Surrogate-model predictions for possibly hypothetical materials (not calculations):

When a dilute Ag solute in Te in R-3m is calculated with ML-r²SCAN+rVV10, the solution energy relative to the elemental solute is 0.16 eV.
When Ag vacancy in AgNpSbS4 in Imma (in the growth that favours it most) is calculated with ML-r²SCAN with HSE06 band edges (remark: further charges may be stable), the midgap formation energy is 0.17 eV.
We ran ML-r²SCAN with HSE06 band edges on the point defect O_{i} in Bi2Ge2O7 in C2/m (at the allowed chemical potentials that minimize its formation energy) (remark: further charges may be stable) and found that its midgap formation energy is 0.81 eV.
When a film of Sc0.8B0.2O1.5 on 1L-MoTe2 is calculated with ML-r²SCAN with hybrid band edges (remark: a learned potential made the glass; this method failed a lab check), the electron injection barrier is 2.26 eV.
We ran ML-LDA on TiCuGeAs in P4/nmm and found that its shear modulus is 76 GPa.
When amorphous W15Ti9B76 (at.%) is calculated with ML-r2SCAN (remark: a learned potential made the glass; the modulus is about 15% above a fully relaxed glass's), the tensile modulus is 277 GPa.
When amorphous Si10As26Sb6Se58 (at.%) is calculated with ML-r²SCAN+D3 (remark: a learned potential made the glass), the predicted E_g excluding tail states is 1.84 eV.
We ran ML-r2SCAN on a neutral S vacancy in BiZrS2 in C2/c (S-rich) and found that its defect formation energy is 3.08 eV.